Surrogate-model predictions

Compound & Space group & Case & Method & Result \\
\hline
HfO2 & Pca21 & Be on Hf's site next to Na on Hf's site & ML-estimated hybrid DFT (HSE06) & binding energy (positive if they attract) (Be_Hf(-2) + Na_Hf(-1) → Be_Hf–Na_Hf(-3)) 1.08 eV \\
4H-SiC & P63mc & C on Si's site next to Mn on Si's site & surrogate hybrid DFT (HSE06) & binding energy (positive if they attract) (C_Si(0) + Mn_Si(-1) → C_Si–Mn_Si(-1)) 0.23 eV \\
α-alumina & R3̄c & Be_Al–La_Al pair & ML-estimated hybrid DFT (HSE06) & binding energy (positive if they attract) (Be_Al(-1) + La_Al(0) → Be_Al–La_Al(-1)) 0.38 eV \\